## Cu2NiWS6 (space group P1)
ML-r²SCAN+rVV10 results
estimated Eg: 0.03 eV

## HgCdTe2 (space group Pmn21, No. 31), substitutional F impurity at the Te site (FTe), in the growth regime where the defect forms most readily
ML-r²SCAN+rVV10 with HSE06 band edges results
remark: further charges may be stable
defect formation energy at mid-gap: 1.18 eV